Machine-learning estimates, not calculations

## zinc-blende GaAs, O on As's site next to Y on Ga's site
estimated HSE06 results
neutral complex dissociation energy: 1.06 eV

## bulk 2H-WSe2, substitutional Mg on the W site directly beside the C-on-W substitution
surrogate HSE06 results
Fermi-level-dependent binding energy at the valence band's top: 1.11 eV

## polar orthorhombic HfO2, extra, interstitial O atom beside interstitial Fe
estimated HSE06 results
binding energy with the Fermi level at the conduction band's bottom: 0.22 eV

## CuAu-I ordered InGaAs2 (P-4m2), Ag on In's site next to Li on In's site, an ordered alloy
surrogate HSE06 results
binding energy (positive if they attract) (between neutral defects): 0.41 eV

## zinc-blende CdTe, vacancy left by a missing Cd atom and Hf on the Cd sublattice on neighbouring sites
ML-estimated HSE06 results
charge-conserving binding energy for Hf_Cd(+2) + v_Cd(-2) → Hf_Cd–v_Cd(0): 1.19 eV

## bulk 2H-MoS2, Nb_Mo-N_i pair
estimated HSE06 results
binding energy of the pair in charge state -1: 0.19 eV

## α-Al2O3, substitutional C on the Al site directly beside one Al atom in an interstitial position
ML-estimated HSE06 results
fixed-charge binding energy for C_Al(-3) + Al_i(+1) → C_Al–Al_i(-2): 6.53 eV

## wurtzite GaN, Mg on Ga's site next to Y on Ga's site
estimated HSE06 results
energy released by the reaction Mg_Ga(-1) + Y_Ga(0) → Mg_Ga–Y_Ga(-1): 0.01 eV